ML-DFT (r2SCAN) predicts that NiRu2Rh2 [No. 225] has a formation energy from the elements of 0.08 eV per atom. ML-DFT (r2SCAN) gives the (101) surface of LuGaCoSi2 [P4/nmm] a surface energy σ of 1.56 J/m². an ML model of the study of a defect (r²SCAN+rVV10, against HSE06's band edges, with one trapped carrier's self-interaction removed) predicts that Si substituting for P in In2Al4AsP5 [No. 8] (remark: further charges may be stable) has a ΔHf of the defect at EF = E_VBM + Eg/2 in its most favorable growth limit of 1.09 eV. ML-r²SCAN+rVV10 predicts that In(110) (I4/mmm) on a SrBi2Ta2O9(110) (Cmc2_1) substrate, fit 3 (remark: this method failed a lab check) has an interfacial work of separation of 0.70 J/m². ML-DFT (r2SCAN) predicts that CoBa [Pmma] has a bare plasma frequency ωpl of 1.86 eV. ML-DD-RSH-CAM predicts that As on S's site in Ag3NbSe2S2 [Cmm2] (remark: further charges may be stable) has a (0/-) thermodynamic transition level above the valence band edge of 1.25 eV. ML-DFT (r2SCAN) predicts that the (121) surface of YAuS2 [Pnma] has an IP of 5.82 eV. ML-r²SCAN+rVV10 predicts that the (101) KSrIr3Si3 surface [No. 129] has a workfunction of 3.49 eV.